Surrogate-model predictions for real and hypothetical materials (not first-principles results)

When Ag1 Sm1 Sr2 in P4mm, tetragonal is calculated with ML-r²SCAN, the CIELAB lightness L* is 80.
When Ag2 Al1 Ge4 in R-3m, rhombohedral is calculated with ML-r²SCAN, the CIELAB lightness L* is 79.
We ran ML-r²SCAN on In8 Ni1 Y2 in P4/mmm, tetragonal and found that its CIELAB lightness L* is 85.
When YFeBi in F-43m is calculated with ML-r²SCAN, the CIELAB lightness L* is 72.
When Al2 In3 Sr2 in Cmcm, orthorhombic is calculated with ML-r²SCAN, the CIELAB lightness L* is 83.
When Ho1 Ir1 Sn3 in I4mm, tetragonal is calculated with ML-r²SCAN, the CIELAB lightness L* is 80.
We ran ML-r²SCAN on Ca2 P4 Rh3 Ti1 in P-4m2, tetragonal and found that its CIELAB lightness L* is 74.
When Pt1 Tm1 Zn1 in P-3, trigonal is calculated with ML-r²SCAN, the CIELAB lightness L* is 79.
We ran ML-r²SCAN on Al1 Ge1 Mn6 in P4/mmm, tetragonal and found that its CIELAB lightness L* is 77.
When Ge1 Pd8 Te2 in C2/m, monoclinic is calculated with ML-r²SCAN, the CIELAB lightness L* is 78.
We ran ML-r²SCAN on Ag4 Ni3 Pt1 Sr2 in P-4m2, tetragonal and found that its CIELAB lightness L* is 79.
We ran ML-r²SCAN on Ni2 Rh2 Si4 Y3 in Immm, orthorhombic and found that its CIELAB lightness L* is 74.
When As4 Ca1 In2 Ni2 in I-42d, tetragonal is calculated with ML-r²SCAN+rVV10, the CIELAB lightness L* is 73.
We ran ML-r²SCAN on Cu36 Ga4 Sr5 Zr3 in P4/mmm, tetragonal and found that its CIELAB lightness L* is 82.
We ran ML-r²SCAN on ScHf2P in Cmcm and found that its CIELAB lightness L* is 75.
When As2 Si2 Sr3 in I4/mmm, tetragonal is calculated with ML-r²SCAN, the CIELAB lightness L* is 62.
We ran ML-r²SCAN on TiMo2Ge6 in C222 and found that its CIELAB lightness L* is 80.
When Sc2CuSi in Pmc21 is calculated with ML-r²SCAN, the CIELAB lightness L* is 76.
When Bi2 La1 Zn1 in Pnma, orthorhombic is calculated with ML-r²SCAN+rVV10, the CIELAB lightness L* is 79.
We ran ML-r²SCAN on Mg2 Pd3 Y3 in Cmcm, orthorhombic and found that its CIELAB lightness L* is 81.
When La2Ir4SGe3 in P-4m2 is calculated with ML-r²SCAN, the CIELAB lightness L* is 73.
When CaAgHg2Sb2O2 in C2 is calculated with ML-r²SCAN, the CIELAB lightness L* is 67.
When Ga1 Hf2 Rh2 Ta4 in I4/mmm, tetragonal is calculated with ML-r²SCAN, the CIELAB lightness L* is 80.
We ran ML-r²SCAN on Ir9 Sc8 Zn3 Zr4 in Pnnn, orthorhombic and found that its CIELAB lightness L* is 77.
We ran ML-r²SCAN on Ta3AlSi8 in P6/mmm and found that its CIELAB lightness L* is 78.
When Au1 Ho2 Pd2 in C2/c, monoclinic is calculated with ML-r²SCAN, the CIELAB lightness L* is 75.
When Ge1 Y2 Zn1 in Amm2, orthorhombic is calculated with ML-r²SCAN, the CIELAB lightness L* is 71.
We ran ML-r²SCAN on Au4 Ni1 Sc5 in P4/mmm, tetragonal and found that its CIELAB lightness L* is 64.
We ran ML-r²SCAN on Ca1 Ga1 La1 Pt8 Rh3 in Amm2, orthorhombic and found that its CIELAB lightness L* is 83.
We ran ML-r²SCAN on C2 Ni1 S1 in Amm2, orthorhombic and found that its CIELAB lightness L* is 64.
When Ca3 In2 Zn3 in Immm, orthorhombic is calculated with ML-r²SCAN, the CIELAB lightness L* is 85.
When Rh2 Y4 Zn1 in R-3m, rhombohedral is calculated with ML-r²SCAN, the CIELAB lightness L* is 71.